## rhombohedral Ba2TiO3(MoO3) in R3, No. 146
ML-r2SCAN results
isochoric specific heat capacity (298 K): 0.39 J/(g K)

## hexagonal ZrGaI4 in P63, No. 173
ML-r2SCAN+rVV10 results
isochoric specific heat capacity (298 K): 0.22 J/(g K)

## rhombohedral Be3Al2C3 in R3m, No. 160
ML-r2SCAN results
isochoric specific heat capacity (298 K): 1.0 J/(g K)

## CuGaAlO4 in P4122
ML-r2SCAN results
isochoric specific heat capacity (298 K): 0.56 J/(g K)